Machine-learning estimates, not calculations

## baddeleyite-type HfO2, phosphorus substituting for hafnium next to a copper interstitial
surrogate HSE06 results
remark: shallow levels aren't counted
0/-2 ionization level above the VBM: 4.61 eV

## 4H-SiC, Ga_C-P_C complex
estimated HSE06 results
remark: shallow levels aren't counted
transition level above valence band (+1/0): 0.94 eV